A fitted model's guesses for known or invented materials (not simulated directly)

Formula & Space group & System & Theory & Work function φ [eV] \\
\hline
Hf$_4$RhCu (110) surface & P4/mmm, tetragonal & - & ML-r²SCAN+rVV10 & 4.07 \\
NiRuIr$_2$ (120) surface & Pmmm, orthorhombic & - & ML-r²SCAN & 5.20 \\
MgMn3Rh4 & P2/m & (011) surface & ML-r²SCAN & 4.05 \\
InW$_3$Te$_3$ (10-11) surface & P6$_3$/m, hexagonal & - & ML-r²SCAN & 4.17 \\